Machine-learning estimates, not calculations

Compound & Symmetry & System & Method & Diffusion barrier [eV] \\
\hline
SiC & F-43m & interstitial Ca diffusion, 3C, charge +2 & surrogate r2SCAN & 2.21 \\